Surrogate-model predictions

estimated r2SCAN+rVV10 run on Ta(110) coating on NaCl(110) (remark: this method failed a lab check: a work of adhesion's change between two substrates) finished: work of separation = 0.66 J/m²
estimated r2SCAN+rVV10 run on P4/nmm HfSiS(001) on Fm-3m Co(111) finished: work of separation = 1.89 J/m²